Estimates from a network trained on simulations (not calculations).

With ML-DFT-r2SCAN, we obtain for Ba4CaSi2N6 (space group Fddd, no. 70) (at 300 K) an isotopically pure lattice thermal conductivity of 2.2 W/(m K).
With ML-r²SCAN+rVV10, we obtain for Si4H6O2N2 (space group Pc, no. 7) a predicted band gap of 5.7 eV.
With ML-r²SCAN+rVV10, we obtain for Cmcm MgTi2O5(001) on P42/n Nb3Si(100), fit 4 (remark: this method failed a lab check) a work of separation of 2.4 J/m².
Calculations on Sr7Sb8PbF8 (space group Amm2, no. 38) with ML-r²SCAN+rVV10 yield a bulk modulus of 50 GPa.
With ML-r²SCANh, we obtain for BaSr3Sm8O16 (space group Pnma) an electronic permittivity of 3.8.
Calculations on the junction between AlSb0.0625As0.9375 and Al0.875In0.125As on GaAs(001) with ML-HSE06 with spin–orbit coupling (remark: this method failed a lab check) yield a hole barrier from the first layer into the second of 0.0 eV.
With ML-r²SCAN+rVV10, we obtain for CsPtZn (space group P6_3/m, no. 176) a predicted band gap of 0.0 eV.
Calculations on SmSb2O6(IO3) (space group Pbcm, no. 57) with ML-DFT-r2SCAN yield a mean lattice thermal conductivity with one isotope of each element at 300 K by the Boltzmann equation in r2SCAN of 3 W/(m K).
With ML-DFT-r2SCAN, we obtain for the ScNi2–α-Ga2O3(11-20) interface an interface energy of -3.3 J/m².
With ML-DFT-r2SCAN, we obtain for NaLiMn2Ir2O12 (space group P1, no. 1) (remark: without LO-TO splitting) a highest zone-center phonon of 786 cm-1.
Calculations on a single sulfur impurity atom in titanium (Ti) (space group I4_1/amd, no. 141) with ML-DFT-r2SCAN yield a heat of solution from its element of -1.9 eV.
Calculations on a substitutional Gd impurity at the Ce site in Rb4Ce3ScS8 (space group R-3m, no. 166) with ML-DFT-HSE06 (remark: further charges may be stable; 4f levels left out) yield a transition level above valence band (0/-1) of 2.1 eV.